# Surrogate-model predictions for materials that may not exist (not simulated directly)

ML-r2SCAN run on Nb3Sb(AsO4)6 (space group R3) finished: estimated least direct gap with spin-orbit coupling = 2.12 eV
ML-GW (G0W0@r2SCAN) run on Ba4MgNb2NiO11 (space group P-1) finished: estimated least direct gap with spin-orbit coupling = 4.27 eV
ML-r2SCAN run on Sr2ScTaN4 (space group P2/m) finished: estimated least direct gap with spin-orbit coupling = 0.42 eV
ML-r2SCAN run on SrTh(VO4)2 (space group C2/c) finished: estimated least direct gap with spin-orbit coupling = 3.76 eV
ML-r2SCAN run on KHg2Ta3O10 (space group P4/mmm) finished: estimated least direct gap with spin-orbit coupling = 2.09 eV
ML-HSE06 run on Sr3ZnTe4 (space group Cmmm) finished: estimated least direct gap with spin-orbit coupling = 1.70 eV
ML-r2SCAN run on Tl3IO5 (space group Cmcm) finished: estimated least direct gap with spin-orbit coupling = 2.00 eV
ML-r2SCAN+rVV10 run on Sc4Al3BiSe9O3 (space group P2_1/m) finished: estimated least direct gap with spin-orbit coupling = 1.58 eV
ML-r2SCAN+rVV10 run on Ba4SrCdTe6 (space group Fddd) finished: estimated least direct gap with spin-orbit coupling = 1.70 eV
ML-r2SCAN run on FrNaGdPo2At (space group P-1) finished: estimated least direct gap with spin-orbit coupling = 1.12 eV
ML-HSE06 run on Na2TlAgCl6 (space group R3) finished: estimated least direct gap with spin-orbit coupling = 2.02 eV
ML-GW (G0W0@r2SCAN) run on ZnF2 (space group P4_2/mnm) finished: estimated least direct gap with spin-orbit coupling = 7.93 eV
ML-HSE06 run on Rb2Be3S4 (space group Ibam) finished: estimated least direct gap with spin-orbit coupling = 4.44 eV
ML-HSE06 run on LiMnGaHg3S6 (space group P1) finished: estimated least direct gap with spin-orbit coupling = 1.78 eV
ML-HSE06 run on Rb2Ag2ThTe4 (space group C2/m) finished: estimated least direct gap with spin-orbit coupling = 1.25 eV
ML-HSE06 run on Cs2ZrGeS4 (space group P2/m) finished: estimated least direct gap with spin-orbit coupling = 0.95 eV
ML-r2SCAN+rVV10 run on C5Rb4N2O5Pb (space group P2_1/c) finished: estimated least direct gap with spin-orbit coupling = 3.72 eV
ML-GW (G0W0@r2SCAN) run on MgAl2GeAs4 (space group I-42m) finished: estimated least direct gap with spin-orbit coupling = 2.02 eV
ML-HSE06 run on RbLaS2 (space group P6_3/mmc) finished: estimated least direct gap with spin-orbit coupling = 3.68 eV
ML-HSE06 run on Tl8ZrMo6O24 (space group C2/m) finished: estimated least direct gap with spin-orbit coupling = 4.22 eV
ML-r2SCAN+rVV10 run on H2TeF6 (space group C2/c) finished: estimated least direct gap with spin-orbit coupling = 5.45 eV
ML-r2SCAN+rVV10 run on Bi4SiTe7 (space group P-1) finished: estimated least direct gap with spin-orbit coupling = 0.24 eV
ML-HSE06 run on Tl2MoO2I4 (space group Ama2) finished: estimated least direct gap with spin-orbit coupling = 1.70 eV
ML-HSE06 run on Sr4TiO6 (space group R-3c) finished: estimated least direct gap with spin-orbit coupling = 4.67 eV
ML-r2SCAN+rVV10 run on Na4Au2BiSb (space group Amm2) finished: estimated least direct gap with spin-orbit coupling = 0.49 eV
ML-HSE06 run on SrPbCdO2Br2 (space group Cm) finished: estimated least direct gap with spin-orbit coupling = 3.68 eV
ML-HSE06 run on Rb2GeO3 (space group Cmcm) finished: estimated least direct gap with spin-orbit coupling = 4.93 eV
ML-HSE06 run on LaNd3Ga4O12 (space group Pm) (remark: 4f levels left out) finished: estimated least direct gap with spin-orbit coupling = 5.59 eV
ML-HSE06 run on Be3Bi2PSe3S7 (space group C2/c) finished: estimated least direct gap with spin-orbit coupling = 1.19 eV
ML-r2SCAN+rVV10 run on Fr2AuI7 (space group I4/mmm) finished: estimated least direct gap with spin-orbit coupling = 0.82 eV
ML-HSE06 run on C(SO4)2 (space group C2/m) finished: estimated least direct gap with spin-orbit coupling = 6.22 eV
ML-HSE06 run on Y2WO4(SeO3)2 (space group C2/c) finished: estimated least direct gap with spin-orbit coupling = 5.00 eV